Compound & Space group & Theory & Reflectance (550 nm) [%] \\
\hline
Sc$_5$Se$_7$ & C2/m & ML-r²SCAN+rVV10 & 30 \\
Ba2InPdO6 & Fm-3m & ML-r2SCAN meta-GGA & 22 \\
Ca4Pt2Al3 & C2/m & ML-r2SCAN meta-GGA & 58 \\
Cu$_9$LaSn$_4$ & I4/mcm & ML-r2SCAN meta-GGA & 63 \\